Neither calculated nor measured, every value below is a machine-learned model's estimate of what the named method would find. Some random noise has been added.

The estimated r2SCAN meta-GGA value of the best-site segregation energy (interface minus semiconductor interior) for interstitial B at the interface between TiNi2Ga and SiGe(001) (remark: an idealized interface) is -3.3 eV.
System: vanadium on a lattice site next to titanium on a lattice site in Si-I; functional: estimated HSE06 hybrid DFT; binding energy (positive if they attract) (between neutral defects): 1.50 eV.
Our estimated r2SCAN meta-GGA estimate of the relaxed interfacial work of separation for the Pd(111)/KTaO3(110) (cubic perovskite structure) boundary decorated with a sheet density of 5.9e14 Ti atoms per cm² (remark: not checked against measurements) is 1.46 J m-2.
Density functional theory with estimated HSE06 hybrid DFT puts the pair binding energy (neutral defects, isolated defects minus complex) for Ba_Si–Br_Si in Si-I at 3.2 eV.
Applied to interstitial Ti at the Si(110) face beneath a layer of Ta3Sn (remark: an idealized interface), estimated r2SCAN meta-GGA gives the bulk-to-interface segregation energy as -2.44 eV.
Q: What is the estimated HSE06 hybrid DFT binding energy (> 0 is attractive) for neutral pair from neutral constituents for Cl on Ge's site next to Ta on Ge's site in diamond-cubic Ge (Fd-3m)? A: about 1.7 eV.
Density functional theory with estimated HSE06 hybrid DFT puts the neutral-interstitial binding energy for the defect in diamond cubic elemental silicon (Fd-3m) made by adding the C interstitial to a vacancy decorated with four In on adjacent substitutional sites at about 2.16 eV.
The value we adopt for the estimated HSE06 hybrid DFT pair binding energy (neutral defects, energy cost of separating the pair) of a vacancy of Cu next to Na on Cu's site in Cu2O (Pn-3m) is 1.3 eV.
Applied to one Au atom in an interstitial position at the interface of SiGe(001) with an overlayer of Mg (hcp) (remark: an idealized interface), estimated r2SCAN meta-GGA gives the interface segregation energy (lowest-energy interface site minus semiconductor bulk site) as about -4.0 eV.
System: a lithium interstitial defect paired with a substitutional bismuth impurity (Li_{i}–Bi_{Ge}) in Ge; functional: estimated HSE06 hybrid DFT; E_b for neutral defects (isolated defects minus complex): 0.1 eV.
For an interface holding H at a dose of 4.1e14 cm^-2 between Li(110) and Mo2C(111) (ζ-Fe2N structure) (remark: not checked against measurements), the relaxed separation energy per unit area expected from estimated r2SCAN meta-GGA is about 2.2 J m-2.
Result for Cr on Ge's site next to Li on Ge's site in zinc-blende SiGe (F-43m, an ordered alloy), estimated HSE06 hybrid DFT level, association energy (energy released on pairing) for neutral defects: 1.1 eV.
The estimated HSE06 hybrid DFT prediction for the pairing energy (positive = bound) for neutral pair from neutral constituents of a lanthanum–copper defect pair (La_Sc–Cu_i) in C-type Sc2O3 is 0.90 eV.
In estimated r2SCAN meta-GGA, the interfacial segregation energy associated with the Ti (hcp)/Si(110) heterointerface hosting an extra Co atom between lattice sites (remark: an idealized interface) is -2.5 eV.
With estimated HSE06 hybrid DFT, the stepwise interstitial binding energy for the complex formed when the Zr_i defect joins a vacancy whose nearest neighbours include one Sn in α-germanium (remark: all defects neutral) is about 2.71 eV.
With estimated r2SCAN meta-GGA, the segregation energy per dopant atom for one Se atom in place of a host Si atom where Yb meets Si(111) (remark: an idealized interface) is -1.9 eV.
